Estimates for ideal, clean interfaces

Formula	Functional	Remark	Interfacial work of separation [J m⁻²]
PtCoO2 (01-12) [R-3m]/BaTiO3 (110) [P4mm]	estimated r2SCAN+rVV10	this method failed a lab check: work of separation	1
P63/mmc Mg(0001) on R-3 La4Ti3O12(10-14)	estimated r2SCAN+rVV10	this method failed a lab check: work of separation	0.8
TiGa3 (001) [I4/mmm]/SnO (001) [P4/nmm]	estimated r2SCAN+rVV10	this method failed a lab check: work of separation	1.5
Ba2ZrO4 (001) [I4/mmm]/SrS (100) [Fm-3m]	estimated r2SCAN+rVV10	-	1.2
B13C2 (0001) [R-3m]/NbIr3 (111) [Pm-3m]	estimated r2SCAN+rVV10	-	5.8
Fd-3m TiW(110) [bcc (110)] on I4/mmm Ba2PbO4(110)	estimated r2SCAN+rVV10	this method failed a lab check: work of separation	3.7
YSi (010) [Cmcm]/Al2O3 (100) [C2/m]	estimated r2SCAN+rVV10	this method failed a lab check: work of separation	0.6
TaRu (101) [P4/mmm]/Pd13Te3 (111) [Fd-3m]	estimated r2SCAN+rVV10	-	4
NiSb2 (010) [Pnnm]/Mo3Ge (100) [Pm-3n]	estimated r2SCAN+rVV10	-	2.6
HfSi (210) [Pnma]/TmAu (110) [Pm-3m]	estimated r2SCAN+rVV10	-	2.4
Mo3Ge (100) [Pm-3n]/YAg (110) [Pm-3m]	estimated r2SCAN+rVV10	-	2.9
film of Tl (0001) on TaN-ended TaN (0001) (ε-TaN structure)	estimated r2SCAN+rVV10	this method has passed no lab check, and failed one on pairs that react	1.2
P63/mmc ZrNi3(10-10) on I-42d CuInS2(101)	estimated r2SCAN+rVV10	this method failed a lab check: work of separation	2.4
TaB2 (0001) [P6/mmm]/NiSi (001) [Pnma]	estimated r2SCAN+rVV10	-	4.4
Pm-3m FeNi3(111) on P-421c Pd4S(100)	estimated r2SCAN+rVV10	-	3.5
CoGa (110) [Pm-3m]/BaTiO3 (210) [P4mm]	estimated r2SCAN+rVV10	this method failed a lab check: work of separation	1.3
Ag (100) [Fm-3m]/NdZn (110) [Pm-3m]	estimated r2SCAN+rVV10	-	2.1
SrRuO3 (010) [Pnma]/CaGeN2 (001) [I-42d]	estimated r2SCAN+rVV10	this method failed a lab check: work of separation	3
Pnma YScO3(001) on Cmc21 Sr2Nb2O7(010)	estimated r2SCAN+rVV10	-	1.4
film of Cd (0001) on LiTaO3 (10−10) (lithium niobate type)	estimated r2SCAN+rVV10	this method failed a lab check: a work of adhesion's change between two substrates	0.4
YOF (01-12) [R-3m]/BaO2H2 (001) [P21/c]	estimated r2SCAN+rVV10	-	1
ZnSe (111)B [F-43m]/Cs2O (0001) [R-3m]	estimated r2SCAN+rVV10	-	0.4
Ta2GaC (0001) [P63/mmc]/YAg (111) [Pm-3m]	estimated r2SCAN+rVV10	-	3.4
film of Hf (0001) on GaN (10−10) (wurtzite type)	estimated r2SCAN+rVV10	this method failed its lab check	3.1
Fm-3m PbSe(100) on P4/nmm BaZrN2(001)	estimated r2SCAN+rVV10	-	0.9
Ir2Si (010) [Pnma]/GaN (110) [F-43m]	estimated r2SCAN+rVV10	this method failed a lab check: work of separation	2.9
P-3m1 Zr5Te6(11-20) on Fm-3m LiI(110)	estimated r2SCAN+rVV10	this method failed a lab check: work of separation	0.4
MnGa (001) [P4/mmm]/BaSnO3 (100) [Pm-3m]	estimated r2SCAN+rVV10	this method failed a lab check: work of separation	2.3
Pm-3m LaMg(100) on P-6m2 TaN(11-20)	estimated r2SCAN+rVV10	-	2.8
TiIr3 (100) [Pm-3m]/NdCd (111) [Pm-3m]	estimated r2SCAN+rVV10	-	4.1
Pa (110) [I4/mmm]/Ta2GaC (0001) [P63/mmc]	estimated r2SCAN+rVV10	-	4.6
Bi2Se3 (0001) [R-3m]/ZnGeO3 (0001) [R-3]	estimated r2SCAN+rVV10	-	0.4